Calculated results with some random noise added

With approximate DFT-r2SCAN, we obtain for O interstitial migration in fcc aluminum (Fm3̄m) a migration barrier (in all three dimensions) of 1.98 eV.